Calculated results with some random noise added

approximate r2SCAN run on CdTe, diffusing Cu interstitials in charge state +1, zinc-blende finished: hopping barrier for long-range diffusion (in all three dimensions) = 0.06 eV
approximate r2SCAN run on ZnO, 0 state of the Pd interstitial, wurtzite finished: migration enthalpy (in all three dimensions) = 0.89 eV
approximate HSE06 run on silicon, Au_int with charge +1 finished: migration energy (in all three dimensions) = 0.4 eV
approximate r2SCAN run on In2O3, Ge_i^+4, bixbyite (remark: r2SCAN's barrier changed by -0.67 eV from the smaller supercell to the larger, so it may not be converged in the cell's size) finished: migration barrier (in all three dimensions) = 0.61 eV
approximate r2SCAN run on litharge-type SnO, S(O) diffusing via V(O) with charge 0 (remark: The lowest form's or the saddle's largest moves, in the smaller cell and then in HSE06, add up to over 0.8 Å, so HSE06's value is less sure) finished: migration barrier (within the (0 0 1) plane) = 1.3 eV
approximate HSE06 run on BAs (F-43m), migration of interstitial H, zinc-blende, charge -1 finished: hopping barrier for long-range diffusion (in all three dimensions) = 1.55 eV
approximate r2SCAN run on ZrO2 (P42/nmc), vacancy-mediated Al diffusion, tetragonal, on Zr's site, paired with a vacancy of Zr, charge -5 (remark: The guest and the vacancy have formal charges of one sign, so they may repel, and be kept together only by the definition; With this defect the whole of the smaller supercell can distort from the tetragonal structure, and fall in r2SCAN by 0.8 eV; The lowest form's or the saddle's largest moves, in the smaller cell and then in HSE06, add up to over 0.8 Å, so HSE06's value is less sure) finished: migration barrier (along [0 0 1]) = 2.9 eV
approximate r2SCAN run on YOF, Hf(i) in the +4 charge state, rhombohedral (remark: r2SCAN's barrier changed by +0.34 eV from the smaller supercell to the larger, so it may not be converged in the cell's size; In r2SCAN the search met a form with two or more host atoms on other elements' sites, 3.1 eV under the path's top; The lowest form's or the saddle's largest moves, in the smaller cell and then in HSE06, add up to over 0.8 Å, so HSE06's value is less sure) finished: rate-limiting migration barrier (within the (0 0 1) plane) = 3.54 eV
approximate HSE06 run on GeO2 (P4_2/mnm), vanadium hopping between interstitial positions, rutile, charge state +2, unpaired electrons: 3 finished: E_m along [0 0 1] = 1.1 eV
approximate HSE06 run on rhombohedral LaAlO3, vacancy-mediated Cl_O (V_O partner) carrying total charge +3 (remark: The guest and the vacancy have formal charges of one sign, so they may repel, and be kept together only by the definition) finished: migration energy (in all three dimensions) = 0.96 eV
approximate HSE06 run on MgO, interstitial F atoms with charge -1, rock-salt finished: migration energy (in all three dimensions) = 0.58 eV
approximate r2SCAN run on LiTaO3, interstitial Zn atom carrying total charge +2, rhombohedral finished: energy barrier for diffusion (excluding formation) (within the (0 0 1) plane) = 1.89 eV
approximate r2SCAN run on fcc Ni, interstitial C atom finished: migration barrier (in all three dimensions) = 1.88 eV
approximate HSE06 run on zinc-blende GaSb, interstitial P in charge state +1 finished: migration barrier (in all three dimensions) = 0.65 eV
approximate r2SCAN run on zinc-blende InP, La_In–V_In complex in the -3 charge state (remark: The r2SCAN search in 216 sites also met a path whose top is at only about 1.9 eV) finished: kinetic barrier to long-range diffusion (in all three dimensions) = 1.92 eV
approximate r2SCAN run on ZnS, mobile interstitial Sb carrying total charge +1, zinc-blende finished: energy barrier for diffusion (excluding formation) (in all three dimensions) = 0.67 eV